# Surrogate-model predictions for real and hypothetical materials (not calculations)

film of Ca5Ag3 on Ge (100) by ML-DFT (r2SCAN) => interface energy -0.76 J/m²
film of Ti3AlC2 on O-terminated diamond (111) by ML-DFT (r2SCAN) => interface energy -7.04 J/m²